# Estimates from a network trained on simulations for materials that may not exist (not calculations)

a-SiO₂/a-HfO₂ interface with Al–Ta oxide interlayer (cation ratio 75:25) by ML-r2SCAN (remark: a learned potential made the glass; this method failed a lab check; the HfO2 is largely crystalline) -> threshold voltage shift ΔVth 0.147 V